Neural-network predictions (not simulated directly)

compound & space group & theory & cohesion energy calculated with SO coupling [eV atom⁻¹] \\
\hline
monoclinic Sn$_{4}$Po$_{4}$Se$_{7}$S & C2/c & ML-r2SCAN & 2.59 \\
PtAuPO6 & P-1 & ML-r2SCAN & 4.32 \\
CrZr2Te6 & C2/m & ML-r2SCAN+rVV10 & 4.02 \\
rhombohedral AgPt$_{8}$Y$_{3}$ & R3m & ML-r2SCAN & 5.67 \\
tetragonal Co$_{3}$AuPd$_{2}$ & P4/mmm & ML-r2SCAN & 4.21 \\
tetragonal IrCo$_{2}$MgC & P4/mmm & ML-r2SCAN & 5.04 \\
hexagonal Sr$_{2}$Zn$_{3}$PdY$_{3}$ & P$\bar{6}$2m & ML-r2SCAN & 3.04 \\
tetragonal C$_{24}$H$_{20}$AsI & I$\bar{4}$ & ML-r2SCAN+rVV10 & 5.09 \\
monoclinic AgKCsSb & P2$_{1}$/m & ML-r2SCAN+rVV10 & 2.42 \\
In4CuPdAu6 & P2/c & ML-r2SCAN & 3.41 \\
cubic Al$_{3}$Co & Im$\bar{3}$ & ML-r2SCAN & 4.17 \\
monoclinic PbMnBaS$_{4}$ & P2$_{1}$ & ML-r2SCAN+rVV10 & 4.05 \\
orthorhombic Au$_{5}$Pd$_{10}$Ag$_{6}$Cu$_{3}$ & Amm2 & ML-r2SCAN & 3.78 \\
monoclinic Al$_{2}$Ba$_{3}$Sb$_{4}$ & C2/c & ML-r2SCAN+rVV10 & 3.69 \\
monoclinic PtMnTe$_{4}$ & P2/m & ML-r2SCAN+rVV10 & 3.37 \\
triclinic AlNi$_{5}$Pd$_{4}$ & P$\bar{1}$ & ML-r2SCAN & 4.49 \\